Crystal  Space group  Method  DFT+SOC formation energy [eV per atom]
BaS4SnZn  Fdd2  ML-r2SCAN+rVV10  -1.25